Surrogate-model predictions

compound & theory & remark & work of separation [J/m²] \\
\hline
P63/mmc PdTe(0001) on Fm-3m Ir(110) & ML-estimated r2SCAN+rVV10 & - & 3.54 \\
Ni3Sn4(20-1)/Fe3Al2Si3(001) & ML-estimated r2SCAN+rVV10 & this method failed a lab check: work of separation & 2.87 \\
Fm-3m TiN(100) on R-3m Cs2O(0001) & ML-estimated r2SCAN+rVV10 & this method failed a lab check: work of separation & 0.35 \\
MgAg(110)/monoclinic MoO2(10-1) & ML-estimated r2SCAN+rVV10 & - & 1.95 \\
TlBiTe2(0001)/La3TaO7(110) & ML-estimated r2SCAN+rVV10 & - & 0.84 \\
ScPt(110)/AgAlTe2(101) & ML-estimated r2SCAN+rVV10 & this method failed a lab check: work of separation & 1.37 \\
HfSe3(10-1)/NaAlF4(010) & ML-estimated r2SCAN+rVV10 & - & 0.28 \\
R-3m Sb(0001) on R-3m B(10-11) & ML-estimated r2SCAN+rVV10 & this method failed a lab check: work of separation & 1.86 \\
Sn(110)/Ir2P(100) & ML-estimated r2SCAN+rVV10 & - & 3.75 \\
Ca(001)/molybdenum disilicide-type WSi2(110) & ML-estimated r2SCAN+rVV10 & this method has passed no lab check, and failed one on pairs that react & 2.13 \\
P-6m2 TaN(10-10) on Fm-3m ScAs(100) & ML-estimated r2SCAN+rVV10 & - & 0.87 \\
YPd3(100)/RbLaS2(10-14) & ML-estimated r2SCAN+rVV10 & this method failed a lab check: work of separation & 1.25 \\
Na(110)/orthorhombic perovskite-type YAlO3(001) & ML-estimated r2SCAN+rVV10 & this method failed a lab check: a work of adhesion's change between two substrates & 0.66 \\
HfTe2(0001)/CaO2H2(0001) & ML-estimated r2SCAN+rVV10 & this method failed a lab check: work of separation & 0.24 \\
Fm-3m Co2FeSi(100) on Pmmn Cu3Sn(021) & ML-estimated r2SCAN+rVV10 & - & 2.99 \\
Cr2AlC(0001)/MnTiO3(10-14) & ML-estimated r2SCAN+rVV10 & this method failed a lab check: work of separation & 2.37 \\